## La$_9$In$_3$Si$_{14}$Ir$_8$Pt [P$\bar{6}$2m]
ML-DFT (r2SCAN) results
absorptance averaged over the solar spectrum in the opaque limit: 48.8 %

## La$_2$Ni$_4$Ga$_3$Ge [P$\bar{4}$m2]
ML-DFT (r2SCAN) results
absorptance averaged over the solar spectrum in the opaque limit: 38.3 %

## CuAu5Al [Cmcm]
ML-DFT (r2SCAN) results
absorptance averaged over the solar spectrum in the opaque limit: 27.1 %

## Ca$_{12}$Mg$_6$Ga [Cc]
ML-DFT (r2SCAN) results
absorptance averaged over the solar spectrum in the opaque limit: 27.0 %

## Y$_3$Ga$_2$ [I4/mcm]
ML-DFT (r2SCAN) results
absorptance averaged over the solar spectrum in the opaque limit: 44.8 %

## Pd$_3$Ni$_2$Bi$_2$ [C2/m]
ML-DFT (r2SCAN) results
absorptance averaged over the solar spectrum in the opaque limit: 37.0 %

## Co$_3$Au$_2$Se$_4$ [C2/m]
ML-DFT (r2SCAN) results
absorptance averaged over the solar spectrum in the opaque limit: 51.4 %

## La$_6$Al$_7$Cu$_4$Ru$_3$ [Cmcm]
ML-DFT (r2SCAN) results
absorptance averaged over the solar spectrum in the opaque limit: 41.3 %

## ZrIrNi2 [R-3m]
ML-DFT (r2SCAN) results
absorptance averaged over the solar spectrum in the opaque limit: 39.8 %

## Se$_4$Sn$_2$C [I4$_1$/amd]
ML-DFT (r2SCAN) results
absorptance averaged over the solar spectrum in the opaque limit: 60.9 %

## NbCu$_9$Ni$_6$RuPb [Fm$\bar{3}$m]
ML-DFT (r2SCAN) results
absorptance averaged over the solar spectrum in the opaque limit: 35.2 %

## La$_2$PtSn$_3$ [P6$_3$/mmc]
ML-DFT (r2SCAN) results
absorptance averaged over the solar spectrum in the opaque limit: 46.9 %

## Sc$_5$LaPt$_6$ [Immm]
ML-DFT (r2SCAN) results
absorptance averaged over the solar spectrum in the opaque limit: 39.0 %

## Zr$_2$Co$_3$Ru [P6$_3$/mmc]
ML-DFT (r2SCAN) results
absorptance averaged over the solar spectrum in the opaque limit: 36.8 %

## LaSr$_2$Mg [I4/mmm]
ML-DFT (r2SCAN) results
absorptance averaged over the solar spectrum in the opaque limit: 38.7 %

## Hf5NiSb3 [P63/mcm]
ML-r2SCAN+rVV10 results
absorptance averaged over the solar spectrum in the opaque limit: 45.8 %

## LiRuRhGa [Pmmm]
ML-DFT (r2SCAN) results
absorptance averaged over the solar spectrum in the opaque limit: 34.5 %

## BaRuNb [P4/nmm]
ML-DFT (r2SCAN) results
absorptance averaged over the solar spectrum in the opaque limit: 50.1 %

## Pt2Al3Si [R3m]
ML-DFT (r2SCAN) results
absorptance averaged over the solar spectrum in the opaque limit: 27.2 %

## BaScGa$_2$In$_2$ [P$\bar{3}$m1]
ML-DFT (r2SCAN) results
absorptance averaged over the solar spectrum in the opaque limit: 46.0 %

## In$_{15}$Ga$_{10}$Cu$_4$Pd$_6$ [P4/mnc]
ML-DFT (r2SCAN) results
absorptance averaged over the solar spectrum in the opaque limit: 22.3 %

## BaAu$_4$Ge [C2/m]
ML-DFT (r2SCAN) results
absorptance averaged over the solar spectrum in the opaque limit: 39.5 %

## Tb$_6$ThAg$_6$As$_2$Se$_{16}$ [P2$_1$]
ML-DFT (r2SCAN) results
absorptance averaged over the solar spectrum in the opaque limit: 66.1 %

## NbNi4Al5 [P4/mmm]
ML-DFT (r2SCAN) results
absorptance averaged over the solar spectrum in the opaque limit: 39.7 %